Properties predicted by machine learning for possibly hypothetical materials:

ZnZrNi10 (Pmmm); ML-r2SCAN; predicted bandgap energy 0.00 eV
P4/mbm Ta3B2(100) on Pca21 HfO2(100); ML-r2SCAN+rVV10 (remark: this method failed a lab check); interfacial work of separation 2.65 J m-2
Y<sub>3</sub>MgAg (111) (Cmcm); ML-r2SCAN; γ<sub>surf</sub> 1.08 J m-2
glassy GeSe (atomic ratio Ge:Se = 11:89); ML-r2SCAN+D3 (remark: a learned potential made the glass); formation energy per atom 0.00 eV/atom
CoPtGa<sub>2</sub>O<sub>6</sub> (I2<sub>1</sub>2<sub>1</sub>2<sub>1</sub>); ML-r2SCAN+U (remark: without LO-TO splitting); highest optical phonon frequency at Γ 703 cm^-1
TiV2MoO10 (Pc), (010) surface; ML-r2SCAN+rVV10; E<sub>vac</sub> − E<sub>VBM</sub> 8.29 eV
Fe<sub>4</sub>GaS<sub>8</sub> (Fddd); ML-PBEsol with spin–orbit coupling; ρ(300 K) 160 uOhm cm
Ba(110) on TiO2(100) (rutile structure); ML-r2SCAN+rVV10 with HSE06 band edges; n-type Schottky barrier height 0.23 eV
Mg<sub>2</sub>RhSnAsO<sub>8</sub> (C2); ML-HSE06; predicted bandgap energy 3.50 eV
LuNiSn<sub>8</sub>Pd<sub>7</sub>Pt<sub>14</sub> (P-3); ML-r2SCAN; ΔE<sub>f</sub> -0.51 eV/atom
BiVSiO6 (P1); ML-r2SCANh; static dielectric constant ε<sub>0</sub> 15.0
Fddd TiSi2(111) on Fm-3m Mg2Sn(110); ML-r2SCAN+rVV10 with HSE06 band edges (remark: this method failed a lab check); n-type Schottky barrier height 0.04 eV
HoZnGa (Pnma); ML-r2SCAN; plasma frequency ω<sub>p</sub> 3.19 eV
Ba<sub>2</sub>SiS<sub>4</sub> (10-1) (P2<sub>1</sub>/m), from the bulk band edges; ML-r2SCAN+rVV10; E<sub>vac</sub> − E<sub>VBM</sub> 4.60 eV
beta-AgAlO<sub>2</sub>, silicon replacing aluminum; ML-DD-RSH-CAM (remark: further charges may be stable); charge-state transition level (0/1+) referenced to the VBM 3.70 eV
glassy GeSbSe (atomic ratio Ge:Sb:Se = 27:27:46); an ML model of a learned potential; dens. 5.04 g/cm3